Rough figures, taken from calculations and perturbed at random

HfSiO<sub>4</sub> (#141), Ge<sub>i</sub> migration, zircon-type, neutral
functional: approximate HSE06
remark: The lowest form's or the saddle's largest moves, in the smaller cell and then in HSE06, add up to over 0.8 Å, so HSE06's value is less sure
migration energy along [0 0 1]: 0.27 eV

HfO2 (P21/c), Ru migration by the interstitial mechanism, monoclinic, charge +1, unpaired electrons: 1
functional: approximate r²SCAN
migration energy barrier E<sub>m</sub> parallel to the (1 0 0) plane: 3.37 eV

WSe<sub>2</sub> (#194), La<sub>i</sub> migration, bulk 2H, +3 charge state
functional: approximate HSE06
remark: r2SCAN's barrier changed by -0.38 eV from the smaller supercell to the larger, so it may not be converged in the cell's size
migration energy barrier E<sub>m</sub> parallel to the (0 0 1) plane: 1.45 eV

TaC (#225), Ta-vacancy-assisted migration of Ta-site Mo, rock-salt
functional: approximate r²SCAN
remark: The lowest form has the vacancy as far from the guest as the definition allows, so they may repel, and be kept together only by the definition
migration barrier for 3D diffusion: 5.3 eV

CaF2 (Fm-3m), W migration by the interstitial mechanism, fluorite-type, charge +2
functional: approximate r²SCAN
remark: 4 of the search's elastic bands or relaxations gave no result, which could hide a lower path; r2SCAN's barrier changed by -0.58 eV from the smaller supercell to the larger, so it may not be converged in the cell's size; The program warned of excitonic_instability at the lowest form or on the highest hop, so an electronic state may not be the lowest; At the highest saddle the closed shell isn't the lowest electronic state
migration barrier for 3D diffusion: 3.95 eV

GaAs (#216), Cu<sub>i</sub> migration, zinc-blende, +1 charge state
functional: approximate HSE06
migration barrier for 3D diffusion: 0.13 eV

ZnS (F-43m), Si migration by the interstitial mechanism, zinc-blende, charge +4
functional: approximate HSE06
remark: In r2SCAN a form with the displaced host atom further from the guest, or the host further rearranged, lies up to 0.5 eV below the lowest compact form
migration barrier for 3D diffusion: 2.15 eV

TiO2 (I41/amd), Cl migration by the interstitial mechanism, anatase, charge -1
functional: approximate r²SCAN
migration energy barrier E<sub>m</sub> parallel to the (0 0 1) plane: 0.51 eV

SrTiO3 (I4/mcm), Sn migration by the interstitial mechanism, tetragonal, charge +4
functional: approximate r²SCAN
migration barrier for 3D diffusion: 2.28 eV

C (#227), Cu<sub>i</sub> migration, diamond-cubic, neutral, unpaired electrons: 1
functional: approximate r²SCAN
migration barrier for 3D diffusion: 0.17 eV

GaN (#186), Ga-vacancy-assisted migration of Ga-site Zn, wurtzite, -4 charge state
functional: approximate r²SCAN
remark: The guest and the vacancy have formal charges of one sign, so they may repel, and be kept together only by the definition
migration energy barrier E<sub>m</sub> parallel to the (0 0 1) plane: 2.01 eV

LaAlO3 (R-3c), Fe migration by the interstitial mechanism, rhombohedral, charge 0
functional: approximate r²SCAN
remark: At the highest saddle the closed shell isn't the lowest electronic state; If the spin changes on the way, to 2 unpaired electrons, the barrier in r2SCAN could be as low as 1.96 eV; If the spin changes on the way, to 2 unpaired electrons, the barrier in HSE06 could be as low as 1.80 eV
migration barrier for 3D diffusion: 2.64 eV

SiC (P63mc), Bi migration by the vacancy mechanism, 4H, on Si's site, paired with a vacancy of Si, charge -2, unpaired electrons: 1
functional: approximate r²SCAN
migration energy barrier E<sub>m</sub> parallel to the (0 0 1) plane: 3.07 eV

BN (#216), Sb<sub>i</sub> migration, zinc-blende, -1 charge state
functional: approximate r²SCAN
migration barrier for 3D diffusion: 5.67 eV

Si (Fd-3m), Mo migration by the interstitial mechanism, diamond-cubic, charge 0
functional: approximate r²SCAN
remark: At the highest saddle the closed shell isn't the lowest electronic state; If the spin changes on the way, to 2 unpaired electrons, the barrier in r2SCAN could be as low as 2.26 eV; If the spin changes on the way, to 2 unpaired electrons, the barrier in HSE06 could be as low as 2.20 eV; If the spin changes on the way, to 4 unpaired electrons, the barrier in r2SCAN in the smaller cell could be as low as 2.32 eV
migration barrier for 3D diffusion: 2.24 eV

GaP (F-43m), Sn migration by the interstitial mechanism, zinc-blende, charge +2
functional: approximate r²SCAN
migration barrier for 3D diffusion: 1.45 eV

GaSb (#216), Ti<sub>i</sub> migration, zinc-blende, +1 charge state, unpaired electrons: 3
functional: approximate r²SCAN
remark: The search reached its limit of time before it had tried every likely hop, so a lower path is likelier than usual
migration barrier for 3D diffusion: 1.71 eV

Y2O3 (Ia-3), Be migration by the vacancy mechanism, bixbyite, on Y's site, paired with a vacancy of Y, charge -4
functional: approximate r²SCAN
remark: The guest and the vacancy have formal charges of one sign, so they may repel, and be kept together only by the definition
migration barrier for 3D diffusion: 2.39 eV

CdTe (F-43m), F migration by the interstitial mechanism, zinc-blende, charge -1
functional: approximate r²SCAN
migration barrier for 3D diffusion: 0.43 eV

Si3N4 (P63/m), B migration by the interstitial mechanism, β-phase, charge -1
functional: approximate r²SCAN
migration energy along [0 0 1]: 0.73 eV

Al2O3 (R-3c), C migration by the interstitial mechanism, corundum, charge -2
functional: approximate r²SCAN
migration barrier for 3D diffusion: 1.84 eV

Ta (Im-3m), Zr migration by the vacancy mechanism, bcc, on Ta's site, paired with a vacancy of Ta
functional: approximate r²SCAN
migration barrier for 3D diffusion: 0.53 eV

YF3 (Pnma), Sb migration by the interstitial mechanism, orthorhombic, charge +3
functional: approximate r²SCAN
migration energy along [0 1 0]: 1.53 eV

InGaZnO<sub>4</sub> (#10), Mn<sub>i</sub> migration, ordered crystalline, +3 charge state, unpaired electrons: 4
functional: approximate r²SCAN
remark: In r2SCAN a form with the displaced host atom further from the guest, or the host further rearranged, lies up to 0.1 eV below the lowest compact form
migration energy along [0 1 0]: 1.39 eV